Properties predicted by machine learning for real and hypothetical materials (not calculations):

1. Ti2Ni2Ca (No. 127), interchange of one Ni atom and one Ca atom, charge: 0: ML-r2SCAN energy cost of swapping two nearby atoms 2.56 eV
2. MgCaO2 (No. 26), interchange of one Mg atom and one Ca atom, charge: 0: ML-r2SCAN energy cost of swapping two nearby atoms 0.74 eV
3. AcNpN3 (No. 167), interchange of one Ac atom and one Np atom, charge: 0: ML-r2SCAN energy cost of swapping two nearby atoms 5.19 eV
4. Y3TaO7 (Cmcm), Ta and Y on each other's sites, charge: 0: ML-r2SCAN energy cost of swapping two nearby atoms 1.68 eV
5. Cr2In3Ga2F11 (I4mm), Ga and In on each other's sites, charge: 0: ML-r2SCAN energy cost of swapping two nearby atoms 0.71 eV
6. Ni3Bi (No. 221), interchange of one Bi atom and one Ni atom, charge: 0: ML-r2SCAN energy cost of swapping two nearby atoms 2.11 eV
7. Co2FeIrAl4 (No. 166), interchange of one Ir atom and one Fe atom, charge: 0: ML-r2SCAN energy cost of swapping two nearby atoms -0.10 eV
8. Bi4Te3 (No. 166), interchange of one Bi atom and one Te atom, charge: 0: ML-r2SCAN+rVV10 energy cost of swapping two nearby atoms 0.03 eV
9. CuNi3 (Pm-3m), Ni and Cu on each other's sites, charge: 0: ML-r2SCAN energy cost of swapping two nearby atoms 0.05 eV
10. CaTm2Te4 (No. 10), interchange of one Tm atom and one Te atom, charge: 0: ML-r2SCAN energy cost of swapping two nearby atoms 7.18 eV
11. TiAuPd (No. 194), interchange of one Pd atom and one Au atom, charge: 0: ML-r2SCAN energy cost of swapping two nearby atoms 0.31 eV
12. NbPt3 (No. 139), interchange of one Nb atom and one Pt atom, charge: 0: ML-r2SCAN energy cost of swapping two nearby atoms 2.32 eV
13. BaIr2Si2 (P21/c), Ir and Si on each other's sites, charge: 0: ML-r2SCAN energy cost of swapping two nearby atoms 3.66 eV
14. Sr2IrSn8 (No. 123), interchange of one Sn atom and one Sr atom, charge: 0: ML-r2SCAN energy cost of swapping two nearby atoms 1.35 eV
15. LiGaGeO4 (No. 82), interchange of one O atom and one Ga atom, charge: 0: ML-r2SCAN energy cost of swapping two nearby atoms 9.84 eV
16. molybdenum digermanide (No. 180), interchange of one Mo atom and one Ge atom, charge: 0: ML-r2SCAN energy cost of swapping two nearby atoms 3.80 eV
17. Ti4SiN3 (No. 13), interchange of one Si atom and one N atom, charge: 0: ML-r2SCAN energy cost of swapping two nearby atoms 3.97 eV
18. MnPt2Zn2 (No. 65), interchange of one Zn atom and one Mn atom, charge: 0: ML-r2SCAN energy cost of swapping two nearby atoms 0.22 eV
19. LaTlCu2 (No. 191), interchange of one Cu atom and one Tl atom, charge: 0: ML-r2SCAN+rVV10 energy cost of swapping two nearby atoms 0.86 eV
20. Ca3Ge11 (No. 71), interchange of one Ge atom and one Ca atom, charge: 0: ML-r2SCAN energy cost of swapping two nearby atoms 1.45 eV
21. titanium disilicide (No. 36), interchange of one Si atom and one Ti atom, charge: 0: ML-r2SCAN energy cost of swapping two nearby atoms 3.67 eV
22. Sb16Se21O3 (No. 2), interchange of one O atom and one Se atom, charge: 0: ML-r2SCAN+rVV10 energy cost of swapping two nearby atoms 0.70 eV
23. Mn5Al8 (No. 160), interchange of one Al atom and one Mn atom, charge: 0: ML-r2SCAN energy cost of swapping two nearby atoms -0.12 eV
24. Cu2HgSiTe4 (No. 121), interchange of one Cu atom and one Hg atom, charge: 0: ML-r2SCAN+rVV10 energy cost of swapping two nearby atoms 0.26 eV
25. HgRhF6 (No. 148), interchange of one Hg atom and one Rh atom, charge: 0: ML-r2SCAN energy cost of swapping two nearby atoms 2.03 eV
26. Sn2Se (P-3m1), Sn and Se on each other's sites, charge: 0: ML-r2SCAN+rVV10 energy cost of swapping two nearby atoms 0.70 eV
27. orthorhombic perovskite barium hafnium sulfide, interchange of one Hf atom and one Ba atom, charge: 0: ML-r2SCAN energy cost of swapping two nearby atoms 3.43 eV
28. InGe3 (P-4m2), Ge and In on each other's sites, charge: 0: ML-r2SCAN energy cost of swapping two nearby atoms 0.20 eV
29. Fe2NbAl (Fm-3m), Fe and Nb on each other's sites, charge: 0: ML-r2SCAN energy cost of swapping two nearby atoms 1.95 eV
30. Mn2Ge (No. 189), interchange of one Mn atom and one Ge atom, charge: 0: ML-r2SCAN energy cost of swapping two nearby atoms 1.98 eV
31. PdPt (No. 221), interchange of one Pt atom and one Pd atom, charge: 0: ML-r2SCAN energy cost of swapping two nearby atoms 0.36 eV
32. MgZn2GaTe4 (No. 121), interchange of one Mg atom and one Zn atom, charge: 0: ML-r2SCAN+rVV10 energy cost of swapping two nearby atoms -0.28 eV